Approximate values from a learned model for known or invented materials (not simulated directly):

interface between Ba (110) and Mo-terminated A15-type Mo$_{3}$Si (110) by ML-r2SCAN+rVV10 (remark: this method failed a lab check) -> work of separation 2.07 J/m²
RbAg$_{2}$PS$_{4}$ in Pbcn by ML-r2SCAN -> predicted band gap 2.07 eV
intermetallic HfRuAl$_{5}$ (101) surface in P4/mmm by ML-RPBE -> adsorption energy of N by RPBE -1.33 eV
BaGeP$_{2}$ (110) surface in Pna2$_{1}$ by ML-r2SCAN -> surface energy 0.54 J/m²
ZrCu$_{5}$ deposited on ZnO (0001) by ML-r2SCAN with HSE06 band edges (remark: this method failed a lab check) -> electron barrier -0.81 eV
1L BiOBr on a Sn (101) electrode by ML-r2SCAN+rVV10 with HSE06 band edges (remark: this method failed a lab check) -> electron barrier -0.35 eV
rubidium manganese bromide (Rb$_{3}$MnBr$_{5}$) in I4/mcm, (110) surface, from the bulk band edges by ML-r2SCAN+U+rVV10 -> ionization energy 6.27 eV
K$_{6}$Cd$_{9}$Sn$_{3}$Te$_{14}$Se$_{4}$ in I$\bar{4}$2m by ML-r2SCAN -> predicted band gap 1.16 eV
SiSe2 in Ibam, (031) surface, from the bulk band edges by ML-HSE06 -> ionization energy 6.28 eV
LiSi$_{2}$N$_{3}$ in Cmc2$_{1}$ by ML-HSE06 -> electronic permittivity 3.95
BaSr5Te6 in C2/m, interstitial Sr, in the growth that favours it most by ML-r2SCAN+rVV10 with HSE06 band edges (remark: further charges may be stable) -> formation energy with Fermi level in mid gap 1.42 eV
In4P2Te2Se in Imm2 by ML-HSEsol (remark: without LO-TO splitting) -> highest zone-center phonon 334 cm⁻¹